ML estimates for materials that may not exist

compound  space group  case  functional  remark  result
two-layer InGeSe3  -  -  ML-r2SCAN+rVV10  this method failed a lab check  energy per unit area required to separate the layers 0.256 J m⁻²
rhombohedral Ca2PI(0001) with a cubic TlBr(100) overlayer  -  -  ML-r2SCAN+rVV10  this method failed a lab check  work per unit area to separate the interface into two free surfaces 0.18 J m⁻²
C20H18N4  P-1, no. 2  substitutional Se on the N site (Se_N), optimal growth conditions for forming the defect  ML-r2SCAN with HSE06 band edges  further charges may be stable  E_form (E_F at midgap) 1.65 eV
YFe2Al2C  P4/mmm  (111) surface  ML-DFT (r2SCAN)  -  work function φ 4.11 eV
Y5Sn3 on Ge(110)  -  -  ML-DFT (r2SCAN)  -  interface energy -0.58 J m⁻²
amorphous Mg48Sb28La20Ti4 oxynitride with 28% N  -  -  ML-DFT (r2SCAN)  a learned potential made the glass  predicted electronic gap counting tail states 2.47 eV
monolayer α-In2Se3 (octahedral In down) on Ir(100)  -  -  ML-r2SCAN+rVV10 with HSE06 band edges  this method failed a lab check  n-type Schottky barrier height 0.00 eV
Y2Te  P-3m1, no. 164  Y diffusion via vacancies, path: the easiest  ML-r2SCAN+rVV10 on a learned potential's paths  -  migration energy 1.12 eV